amorphous Al41Si38Zr21 oxynitride with 68% N was studied in ML-r2SCAN+rVV10 (remark: a learned potential made the glass), where its mass density (ρ) equals 3.70 g/cm3.

Within ML-r2SCAN+rVV10, amorphous In30B25Ga23S22 oxide (remark: a learned potential made the glass) is found to have a mass density (ρ) of 4.34 g/cm3.

Within ML-r2SCAN+rVV10, melt-quenched amorphous Se-Sb-In (28 at.% Sb and 26 at.% In, balance Se) (remark: a learned potential made the glass) is found to have a mass density (ρ) of 5.68 g/cm3.

Within ML-r2SCAN+rVV10, melt-quenched amorphous boron silicon phosphorus oxide (B0.58Si0.27P0.15O1.785) (remark: a learned potential made the glass) is found to have a mass density (ρ) of 2.09 g/cm3.

melt-quenched amorphous As-Te-Se-Sn (27 at.% Te, 17 at.% Se and 9 at.% Sn, balance As) was studied in ML-r2SCAN+rVV10 (remark: a learned potential made the glass), where its mass density (ρ) equals 5.22 g/cm3.

amorphous As38B30Te25Sb7 was studied in ML-r2SCAN+rVV10 (remark: a learned potential made the glass), where its mass density (ρ) equals 4.93 g/cm3.

amorphous B55Fe45 oxide was studied in ML-r2SCAN+rVV10 (remark: a learned potential made the glass), where its mass density (ρ) equals 3.29 g/cm3.

melt-quenched amorphous As-Te-Se (20 at.% Te and 19 at.% Se, balance As) was studied in ML-r2SCAN+rVV10 (remark: a learned potential made the glass), where its mass density (ρ) equals 4.90 g/cm3.

Within ML-r2SCAN+rVV10, amorphous Hf93B7 oxynitride with 8% N (remark: a learned potential made the glass) is found to have a mass density (ρ) of 9.27 g/cm3.

Within ML-r2SCAN+rVV10, amorphous Ga36Sb15Se25Te24 (remark: a learned potential made the glass) is found to have a mass density (ρ) of 5.29 g/cm3.

Within ML-DFT-r2SCAN, a-Ti-Ta-B (19 at.% Ta and 15 at.% B, balance Ti) (remark: a learned potential made the glass) is found to have a mass density (ρ) of 7.13 g/cm3.

melt-quenched amorphous tungsten titanium yttrium oxide (W0.61Ti0.34Y0.05O2.585) was studied in ML-r2SCAN+rVV10 (remark: a learned potential made the glass), where its mass density (ρ) equals 5.10 g/cm3.

melt-quenched amorphous Al-doped B2O3 (12 cation % Al) was studied in ML-r2SCAN+rVV10 (remark: a learned potential made the glass), where its mass density (ρ) equals 2.05 g/cm3.

melt-quenched amorphous hafnium titanium tantalum lanthanum oxide (Hf0.61Ti0.23Ta0.12La0.04O2.04) was studied in ML-r2SCAN+rVV10 (remark: a learned potential made the glass), where its mass density (ρ) equals 8.01 g/cm3.

Within ML-r2SCAN+rVV10, melt-quenched amorphous hafnium strontium aluminum silicon oxide (Hf0.46Sr0.23Al0.18Si0.13O1.68) (remark: a learned potential made the glass) is found to have a mass density (ρ) of 6.27 g/cm3.

melt-quenched amorphous Si-B-Hf (19 at.% B and 6 at.% Hf, balance Si) was studied in ML-DFT-r2SCAN (remark: a learned potential made the glass), where its mass density (ρ) equals 4.66 g/cm3.

Within ML-r2SCAN+rVV10, melt-quenched amorphous Ge-As-Se-Te (31 at.% As, 22 at.% Se and 5 at.% Te, balance Ge) (remark: a learned potential made the glass) is found to have a mass density (ρ) of 4.95 g/cm3.

Within ML-r2SCAN+rVV10, amorphous As34P14Te39Se13 (remark: a learned potential made the glass) is found to have a mass density (ρ) of 4.92 g/cm3.

Within ML-r2SCAN+rVV10, a-Ta-Ga (13 at.% Ga, balance Ta) (remark: a learned potential made the glass) is found to have a mass density (ρ) of 15.13 g/cm3.

Within ML-r2SCAN+rVV10, melt-quenched amorphous gallium zirconium tantalum oxide (Ga0.64Zr0.26Ta0.1O1.73) (remark: a learned potential made the glass) is found to have a mass density (ρ) of 5.64 g/cm3.

melt-quenched amorphous Si-Ge-Se-Te (27 at.% Ge, 26 at.% Se and 5 at.% Te, balance Si) was studied in ML-r2SCAN+rVV10 (remark: a learned potential made the glass), where its mass density (ρ) equals 3.96 g/cm3.

Within ML-r2SCAN+rVV10, melt-quenched amorphous lanthanum tantalum oxide (La0.55Ta0.45O1.95) (remark: a learned potential made the glass) is found to have a mass density (ρ) of 7.16 g/cm3.

Within ML-r2SCAN+rVV10, amorphous Si59B36Ge5 oxide (remark: a learned potential made the glass) is found to have a mass density (ρ) of 2.15 g/cm3.

Within ML-DFT-r2SCAN, a-W-Zr-Co-Ge (9 at.% Zr, 8 at.% Co and 6 at.% Ge, balance W) (remark: a learned potential made the glass) is found to have a mass density (ρ) of 15.99 g/cm3.